Calculated results with some random noise added

Compound & Case & Method & Thermodynamic charge transition level (+2/+1) from the valence band [eV] \\
\hline
wurtzite GaN & first-neighbour pair formed by B at a site normally held by Ga and interstitial N & approximate HSE06 & 0.93 \\